crystal & space group & method & r2SCAN gap without SOC [eV] \\
\hline
Bi6CdH12N4O10 & Fdd2, No. 43 & ML-r2SCAN & 2.2 \\
F7STl3 & P3m1, No. 156 & ML-r2SCAN & 3.4 \\
Al2F4Se & Fmmm, No. 69 & ML-r2SCAN & 3.5 \\
Ba2SiTe4 & Ama2, No. 40 & ML-r2SCAN & 1.5 \\
GeS8Sn3 & P2/m, No. 10 & ML-r2SCAN & 1.3 \\
C14H13Pa2NO2S & P-1, No. 2 & ML-r2SCAN & 1.7 \\
O18Sn4Ta2Zn5 & R-3, No. 148 & ML-r2SCAN & 3.0 \\
HgSnF6 & R-3 & ML-r2SCAN & 3.1 \\
CdHgS2 & Pmn2_1, No. 31 & ML-r2SCAN & 0.6 \\
O18P2V4Zn3 & P2_1, No. 4 & ML-r2SCAN & 3.1 \\
B14F2Li10O25 & F23, No. 196 & ML-r2SCAN & 7.2 \\
B11H12NO5P & P2_1, No. 4 & ML-r2SCAN & 4.0 \\
InK6P3 & P-1, No. 2 & ML-r2SCAN & 1.1 \\
H32N8O6PtS4Sb18 & P-1, No. 2 & ML-r2SCAN & 1.7 \\
Sr3CaSi4N8 & P2/c & ML-r2SCAN & 3.2 \\
BaP2Se2Th2 & I-4, No. 82 & ML-r2SCAN & 1.2 \\
F3Ga & Pm-3m, No. 221 & ML-r2SCAN & 5.9 \\
B3Cd5ClO9 & C222_1, No. 20 & ML-r2SCAN & 2.4 \\
La2N4U & Pbam, No. 55 & ML-r2SCAN & 1.3 \\
B12CrMoO24 & P-1, No. 2 & ML-r2SCAN & 2.4 \\
Cs2NaInSb2 & Ibam & ML-r2SCAN & 1.0 \\
AgSbP2Se6 & C2 & ML-r2SCAN & 1.0 \\
BeCoH6K & P312, No. 149 & ML-r2SCAN & 2.5 \\
TaRhCuAl & F-43m & ML-r2SCAN & 0.2 \\